{"compound": "ordered In₀.₅Ga₀.₅P(11-20) surface", "space_group": "R3m", "system": "from the bulk band edges", "method": "ML-DFT-r2SCAN", "ionization energy [eV]": 5.23}
{"compound": "Ta₃LaO₉(1 0 -1) surface", "space_group": "P2₁/m", "system": "from the bulk band edges", "method": "ML-DFT-r2SCAN", "ionization energy [eV]": 6.49}
{"compound": "GeTa₃O₆(10-11) surface", "space_group": "R-3", "system": "from the bulk band edges", "method": "ML-r2SCAN+U", "ionization energy [eV]": 4.69}
{"compound": "VLi₂RbS₄(0 1 0) surface", "space_group": "Ama2", "system": "from the bulk band edges", "method": "ML-DFT-HSE06", "ionization energy [eV]": 5.82}
{"compound": "LiIn(SO4)2", "space_group": "C2/m", "system": "(110) surface, from the bulk band edges", "method": "ML-DFT-HSE06", "ionization energy [eV]": 10.26}
{"compound": "Si2CO6", "space_group": "Cmcm", "system": "(010) surface, from the bulk band edges", "method": "ML-DFT-HSE06", "ionization energy [eV]": 9.71}
{"compound": "Y₃ONS₂(1 0 1) surface", "space_group": "C2/m", "system": "from the bulk band edges", "method": "ML-DFT-HSE06", "ionization energy [eV]": 5.52}
{"compound": "AlZnSiSb₃(2 0 -1) surface", "space_group": "Cm", "system": "from the bulk band edges", "method": "ML-DFT-HSE06", "ionization energy [eV]": 4.67}
{"compound": "SrBeC₂O₆(10-14) surface", "space_group": "R-3", "system": "from the bulk band edges", "method": "ML-DFT-r2SCAN", "ionization energy [eV]": 6.76}
{"compound": "Sr2Cu(PO4)2", "space_group": "C2/m", "system": "(11-1) surface, from the bulk band edges", "method": "ML-DFT-HSE06", "ionization energy [eV]": 6.43}
{"compound": "ordered Hg₀.₅Zn₀.₅Te(11-20) surface", "space_group": "P3m1", "system": "from the bulk band edges", "method": "ML-r2SCAN+rVV10", "ionization energy [eV]": 5.07}
{"compound": "YAgGe₂O₆(1 0 0) surface", "space_group": "C2/c", "system": "from the bulk band edges", "method": "ML-DFT-r2SCAN", "ionization energy [eV]": 6.37}